Estimated by a model fitted to DFT

Crystal; Method; Remark; Result
C2/c Cu6Sn5(100) on F-43m InP(110); ML-estimated r²SCAN+rVV10; this method failed a lab check: work of separation; work of separation (WoS) 1.3 J m-2
film of orthorhombic YSi(010) on tetragonal SnO2(110); ML-estimated r²SCAN+rVV10; this method failed a lab check: work of separation; work of separation (WoS) 2.54 J m-2
Ba(110) on Ta2C(0001) (anti-CdI2 structure); ML-estimated r²SCAN+rVV10; this method has passed no lab check, and failed one on pairs that react; interfacial cleavage energy 1.88 J m-2
RuAl(110)/CrB-type TaB(101) interface; ML-estimated r²SCAN+rVV10; this method has passed no lab check, and failed one on pairs that react; interfacial cleavage energy 4.1 J m-2
film of hexagonal NbN(10-11) on hexagonal Co(0001); ML-estimated r²SCAN+rVV10; -; work of separation (WoS) 4.14 J m-2
Fm-3m Ni(111) on P63/mmc LiNbO2(0001); ML-estimated r²SCAN+rVV10; this method failed a lab check: work of separation; work of separation (WoS) 1.13 J m-2
P63/mmc C(0001) on P-3m1 BaMg2Sb2(0001); ML-estimated r²SCAN+rVV10; this method failed a lab check: work of separation; work of separation (WoS) 0.29 J m-2
film of fcc Pd(110) on rhombohedral Pd20Te7(11-20); ML-estimated r²SCAN+rVV10; -; work of separation (WoS) 2.87 J m-2
Cd(0001)/TiAl-terminated antiperovskite-type Ti3AlC(001) interface; ML-estimated r²SCAN+rVV10; this method has passed no lab check, and failed one on pairs that react; interfacial cleavage energy 1.76 J m-2
Na(110)/wurtzite-type ZnO(11−20) interface; ML-estimated r²SCAN+rVV10; this method failed a lab check: a work of adhesion's change between two substrates; interfacial cleavage energy 0.89 J m-2
film of fcc Pt(111) on orthorhombic Cu2CdGeS4(010); ML-estimated r²SCAN+rVV10; this method failed a lab check: work of separation; work of separation (WoS) 1.55 J m-2
film of chalcopyrite MgGeAs2(001) on cubic PbSe(100); ML-estimated r²SCAN+rVV10; -; work of separation (WoS) 0.63 J m-2
film of tetragonal SrNb4O6(001) on bcc Nb(100); ML-estimated r²SCAN+rVV10; -; work of separation (WoS) 2.25 J m-2
La(001)/rock salt-type ZrN(001) interface; ML-estimated r²SCAN+rVV10; this method has passed no lab check, and failed one on pairs that react; interfacial cleavage energy 1.87 J m-2
Al3Sc(111)/tugarinovite-type MoO2(100) interface; ML-estimated r²SCAN+rVV10; this method has passed no lab check, and failed one on pairs that react; interfacial cleavage energy 2.12 J m-2
film of rhombohedral PdCoO2(0001) on cubic MnS(100); ML-estimated r²SCAN+rVV10; this method failed a lab check: work of separation; work of separation (WoS) 2.65 J m-2